{"compound": "film of Sn3Sc on amorphous Al2O3, interfacial oxygen 4.5 nm⁻²", "method": "ML-r²SCAN", "remark": "a learned potential made the glass", "unrelaxed work of separation [J m-2]": 2.72}
{"compound": "crystalline Al3Ti on amorphous Al2O3 with 4.5 O/nm² between them", "method": "ML-r²SCAN", "remark": "a learned potential made the glass", "unrelaxed work of separation [J m-2]": 2.04}
{"compound": "film of Ni3Hf on amorphous ZrO2", "method": "ML-r²SCAN", "remark": "a learned potential made the glass", "unrelaxed work of separation [J m-2]": 2.85}
{"compound": "film of La3Ti on amorphous HfSiO4", "method": "ML-r²SCAN", "remark": "a learned potential made the glass", "unrelaxed work of separation [J m-2]": 2.87}
{"compound": "film of Mn3Mo on amorphous Al2O3", "method": "ML-r²SCAN", "remark": "a learned potential made the glass", "unrelaxed work of separation [J m-2]": 2.24}
{"compound": "film of Y3Sc on amorphous HfO2", "method": "ML-r²SCAN", "remark": "a learned potential made the glass", "unrelaxed work of separation [J m-2]": 4.10}
{"compound": "film of MoNb on amorphous Al2O3, interfacial oxygen 4.5 nm⁻²", "method": "ML-r²SCAN", "remark": "a learned potential made the glass", "unrelaxed work of separation [J m-2]": 2.29}
{"compound": "film of crystalline YLu on amorphous HfO2", "method": "ML-r²SCAN", "remark": "a learned potential made the glass", "unrelaxed work of separation [J m-2]": 4.44}
{"compound": "Tl3Ga on amorphous HfO2", "method": "ML-r²SCAN", "remark": "a learned potential made the glass", "unrelaxed work of separation [J m-2]": 0.39}
{"compound": "film of crystalline WTc on amorphous Al2O3", "method": "ML-r²SCAN", "remark": "a learned potential made the glass", "unrelaxed work of separation [J m-2]": 2.35}
{"compound": "film of CaPb on amorphous Al2O3", "method": "ML-r²SCAN", "remark": "a learned potential made the glass", "unrelaxed work of separation [J m-2]": 1.85}
{"compound": "MoY on amorphous SiO2", "method": "ML-r²SCAN", "remark": "a learned potential made the glass", "unrelaxed work of separation [J m-2]": 2.75}